Estimates, from a fitted model

Columns: ML-estimated volume per atom [Å^3]; ML-estimated total thermal conductivity [W/(m K)]; ML-estimated Debye temperature θ_D [K]; ML-estimated incompressibility [gigapascals]; ML-estimated highest phonon frequency [cm⁻¹]
CeSnCo: 22, 2.54, 259, 77, 220
SrPdCl4O12: 15.5, 1.68, 233, 20.0, 1100
K2Ba3V2Cl4O7: 21, 1.51, 243, 33.2, 920
TlSr2SmCu2O7: 13.6, 2.36, 363, 106, 610
Ba2Zn2P3: 25, 1.50, 292, 51, 310
Rh2Se3: 17.8, 3.99, 302, 119, 280
V3Cu3Pd4: 13.5, 29.5, 345, 168, 270
NdCdAs2: 24, 4.99, 249, 68, 190